Machine-learning estimates, not calculations

[ML-estimated HSE06] cubic Y2O3, 1NN complex of I on the O sublattice with Hf occupying one Y site (remark: shallow levels aren't counted): transition level for +2/0 relative to the VBM = 4.43 eV
[ML-HSE06] Hf0.5Zr0.5O2 in hafnia's polar orthorhombic form, with Hf and Zr in alternate (001) planes, Mg_Zr-Mn_Zr complex: binding energy associated with Mg_Zr(-2) + Mn_Zr(0) → Mg_Zr–Mn_Zr(-2) = 0.17 eV